Estimates for ideal, clean interfaces

According to estimated r2SCAN+rVV10, RuAl(110)/cubic CdS(100) (remark: this method failed a lab check: work of separation) has a work of separation of 2.2 J/m².
At the estimated r2SCAN+rVV10 level, Cr$_{3}$C$_{2}$(001)/BaZnOS(010) (remark: this method failed a lab check: work of separation) shows a work of separation of 1.3 J/m².
According to estimated r2SCAN+rVV10, InF$_{3}$(01$\bar{1}$2)/BaF$_{2}$(111) has a work of separation of 1 J/m².
According to estimated r2SCAN+rVV10, SnF$_{3}$(110)/tetragonal BaTiO$_{3}$(210) has a work of separation of 1.2 J/m².
At the estimated r2SCAN+rVV10 level, Fm-3m Pb(100) on Pnma Cr3C(001) shows a work of separation of 2.3 J/m².
At the estimated r2SCAN+rVV10 level, the interface between Ga(010) and NaF(110) (remark: this method failed a lab check: a work of adhesion's change between two substrates) shows a work of separation of 0.4 J/m².
At the estimated r2SCAN+rVV10 level, Cr(100)/TiNiSn(100) (remark: this method failed a lab check: work of separation) shows a work of separation of 2.7 J/m².
According to estimated r2SCAN+rVV10, P4/mmm MnAl(201) on Fm-3m Co(111) has a work of separation of 3.8 J/m².
According to estimated r2SCAN+rVV10, ZrIr$_{3}$(111)/LaPb$_{3}$(110) has a work of separation of 2.8 J/m².
According to estimated r2SCAN+rVV10, Pnma TiSi(110) on R-3m HgIn(01-12) has a work of separation of 1.5 J/m².
According to estimated r2SCAN+rVV10, TiSi(001)/Cu$_{3}$Sn(021) has a work of separation of 2.2 J/m².
At the estimated r2SCAN+rVV10 level, the interface between Bi(0001) and Si-terminated CoSi(111) (remark: this method has passed no lab check, and failed one on pairs that react) shows a work of separation of 1.4 J/m².
At the estimated r2SCAN+rVV10 level, LaPd$_{3}$(100)/BiOI(001) (remark: this method failed a lab check: work of separation) shows a work of separation of 0.8 J/m².
At the estimated r2SCAN+rVV10 level, Fm-3m Pb(110) on C2/c Pd5B2(201) shows a work of separation of 2.3 J/m².
At the estimated r2SCAN+rVV10 level, I4/mmm Pt2Si(100) on C2/m Ga4GeO8(20-1) (remark: this method failed a lab check: work of separation) shows a work of separation of 0.6 J/m².
At the estimated r2SCAN+rVV10 level, Pmmn CrSBr(001) on Pnma LaYO3(001) shows a work of separation of 0.3 J/m².
According to estimated r2SCAN+rVV10, P6322 Ni3N(0001) on P6/mmm ZrB2(10-11) has a work of separation of 4.5 J/m².
According to estimated r2SCAN+rVV10, Co$_{2}$Si(100)/Dy(0001) has a work of separation of 4.1 J/m².
According to estimated r2SCAN+rVV10, LaSn$_{3}$(100)/Nb$_{3}$Si(100) has a work of separation of 2.5 J/m².
At the estimated r2SCAN+rVV10 level, NbRu(101)/Sr$_{3}$V$_{2}$O$_{8}$(01$\bar{1}$2) (remark: this method failed a lab check: work of separation) shows a work of separation of 1.7 J/m².
At the estimated r2SCAN+rVV10 level, ErAs(100)/GaP(100) (remark: this method failed a lab check: work of separation) shows a work of separation of 1 J/m².
At the estimated r2SCAN+rVV10 level, Al(100)/ZrSi$_{2}$(010) shows a work of separation of 2.7 J/m².
At the estimated r2SCAN+rVV10 level, Rh(001) on WO3(−101) (monoclinic tungsten trioxide structure) (remark: this method failed a lab check: a work of adhesion's change between two substrates) shows a work of separation of 1 J/m².
At the estimated r2SCAN+rVV10 level, I4/mmm Na4OI2(001) on Fm-3m KCl(100) shows a work of separation of 0.3 J/m².